These calculated values have been blurred a little, so none is exact

Q: What does approximate HSE06 give for Mg on the Hf site next to N on the O site in polar orthorhombic HfO2 (remark: Mg_Hf–N_O(-1) has rearranged away from the named sites; the host may rearrange around Mg_Hf–N_O(-1))?
A: The binding energy (positive if they attract) (Mg_Hf(-2) + N_O(+1) → Mg_Hf–N_O(-1)) is 1.03 eV.

Q: What does approximate HSE06 give for the Zr-on-Al substitution paired with C substituting for O at nearest-neighbour distance in α-Al2O3?
A: The pair binding energy at total charge +1 is 0.48 eV.